# Neural-network predictions for materials that may not exist

Calculations on the (100) Ba1 Cr1 F7 Mg1 surface [P2/c] (from the bulk band edges) with ML-r2SCAN+U yield an ionisation energy of 6.72 eV. Calculations on the (11-1) surface of NH4C2HO4 [P21/c] (from the bulk band edges) with ML-r²SCAN yield an ionisation energy of 6.86 eV. Calculations on the (010) Mg1 O6 Ta2 surface [Pbcn] (from the bulk band edges) with ML-r²SCAN yield an ionisation energy of 7.93 eV. Calculations on the (10-11) Mg1 Mn1 O3 surface [P6_3/mmc] (from the bulk band edges) with ML-r2SCAN+U yield an ionisation energy of 5.99 eV. Calculations on the (01-12) Cs1 Dy1 Se3 Zn1 surface [R-3] (from the bulk band edges) with ML-r2SCAN+rVV10 (remark: 4f levels left out) yield an ionisation energy of 4.97 eV. With ML-r²SCAN, we obtain for the (100) Ga3 P4 Sc1 surface [P-43m] (from the bulk band edges) an ionisation energy of 5.18 eV. Calculations on the (01-11) surface of V2Zn2Cr2TeO12 [P3m1] (from the bulk band edges) with ML-r2SCAN+U yield an ionisation energy of 6.81 eV. Calculations on the (010) surface of K2MgCl4 [Pbam] (from the bulk band edges) with ML-r²SCAN yield an ionisation energy of 6.59 eV.